Estimates from a network trained on simulations (not calculations)

Cd2Si2As3N (space group C2), temperature: 300 K by ML-r²SCAN -> isochoric heat capacity 1.72 MJ/(m³ K)
orthorhombic GdMn2O5, temperature: 300 K by ML-r2SCAN+U -> isochoric heat capacity 2.75 MJ/(m³ K)